We used a machine-learned model to estimate what the named method would give for every value below; these are not calculations or measurements. Some random noise has been added.

The value we adopt for the surrogate hybrid DFT (HSE06) binding energy (positive if they attract) (between neutral defects) of a cobalt interstitial defect adjacent to a nickel interstitial defect in Si-I is 1.0 eV.
In the surrogate hybrid DFT (HSE06) description of the C3NV complex in diamond cubic Si, the full dissociation energy (cost of separating the cluster into a vacancy and individual dopants, all neutral) is about 4.3 eV.
As for the (Sr_Ge + La_Ge) complex in α-germanium, the binding energy (positive if they attract) (between neutral defects) with surrogate hybrid DFT (HSE06) comes out at 2.2 eV.
Within the surrogate DFT (r2SCAN) approximation, the dopant segregation energy (best interface site relative to the semiconductor interior, negative if the interface is preferred) for a single Ni interstitial in the interfacial region of a-AlO1.29N0.14/Si(001) (remark: an idealized interface; a learned potential made the glass) takes the value about 0.10 eV.
System: Cr(110)/VSi-terminated V3Si(001) with C at 1.08 monolayer coverage between film and substrate (remark: not checked against measurements); functional: surrogate DFT (r2SCAN); relaxed work of adhesion: 4.5 J m⁻².
Turning to F at an interstitial site placed at the a-Mg0.8Al0.2O1.1-on-Si(001) interface (remark: an idealized interface; a learned potential made the glass), the surrogate DFT (r2SCAN) minimum segregation energy (interface minus semiconductor interior, at the most favourable site) amounts to -1.9 eV.
Property: interfacial work of separation (both surfaces relaxed, impurity retained by the one that binds it more strongly); system: Sb2O3(100) covered first with P impurities at 9.0e14 cm⁻² and then with Cu(001) (remark: not checked against measurements); surrogate DFT (r2SCAN) value: 0.1 J m⁻².
Surrogate DFT (r2SCAN) | one Zr atom in an interstitial position located at the Si(111)/Zr5Si3 boundary (remark: an idealized interface) | segregation energy (final minus initial energy as the dopant leaves the semiconductor interior for the best interface site) | about -2.2 eV
With exchange and correlation described by surrogate r²SCAN+rVV10, the work of adhesion (energy per area to part the interface into relaxed surfaces, leaving the impurity where the energy is lower) for the Cu(111)/VB(101) junction incorporating O at 2/3 monolayer coverage (remark: this method has passed no lab check, and failed one on pairs that react) is 1.0 J m⁻².
The predicted pairing energy for neutral defects (energy released on pairing) for the carbon–scandium complex (C_i–Sc_i) in 2H-tungsten disulphide (#194), using surrogate hybrid DFT (HSE06), is about 0.05 eV.
Result for the Rh(111)/baddeleyite-structured ZrO2(-111) junction incorporating B at an areal density of 13.5 nm^-2 (remark: not checked against measurements), surrogate DFT (r2SCAN) level, work of separation after relaxation: 1.46 J m⁻².
